KSbF6(110) (Fm-3m, No. 225), from the bulk band edges
functional: ML-HSE06 hybrid DFT
E_vac − E_VBM: 11.39 eV

Sc4NiO8(130) (Cmmm, No. 65), from the bulk band edges
functional: ML-r2SCAN+U
E_vac − E_VBM: 6.29 eV

FeAgCl3(0001) (R-3, No. 148), from the bulk band edges
functional: ML-r2SCAN meta-GGA
E_vac − E_VBM: 6.05 eV

ZrInCuS3(100) (P2_1/m, No. 11), from the bulk band edges
functional: ML-r2SCAN meta-GGA
E_vac − E_VBM: 4.54 eV

MgYCsCl6(0001) (P312, No. 149), from the bulk band edges
functional: ML-HSE06 hybrid DFT
E_vac − E_VBM: 7.11 eV

NbSr2Li3N4(001) (C2/c, No. 15), from the bulk band edges
functional: ML-HSE06 hybrid DFT
E_vac − E_VBM: 3.69 eV

FrK2Cu3As2 (R-3m), (01-12) surface, from the bulk band edges
functional: ML-r2SCAN+rVV10
E_vac − E_VBM: 2.47 eV

HfPbGe4O12(20-5) (C2/m, No. 12), from the bulk band edges
functional: ML-HSE06 hybrid DFT
E_vac − E_VBM: 8.95 eV

SrMo2O2(P2O7)2 (P21/c), (010) surface, from the bulk band edges
functional: ML-r2SCAN+U
E_vac − E_VBM: 7.36 eV

NbAlO4(11-3) (C2/m, No. 12), from the bulk band edges
functional: ML-r2SCAN meta-GGA
E_vac − E_VBM: 7.79 eV

CdSeO4 (P2/c), (100) surface, from the bulk band edges
functional: ML-r2SCAN meta-GGA
E_vac − E_VBM: 7.54 eV

CuC2H3 (Cmcm), (100) surface, from the bulk band edges
functional: ML-r2SCAN+rVV10
E_vac − E_VBM: 4.14 eV

VTaRbCsN4(100) (I-4, No. 82), from the bulk band edges
functional: ML-r2SCAN meta-GGA
E_vac − E_VBM: 3.76 eV

Si3As(01-11) (P-3m1, No. 164), from the bulk band edges
functional: ML-r2SCAN+rVV10
E_vac − E_VBM: 4.97 eV

IrUSb(100) (F-43m, No. 216), from the bulk band edges
functional: ML-r2SCAN meta-GGA
E_vac − E_VBM: 4.13 eV

CeS2(10-1) (P2_1/c, No. 14), from the bulk band edges
functional: ML-r2SCAN meta-GGA
E_vac − E_VBM: 4.95 eV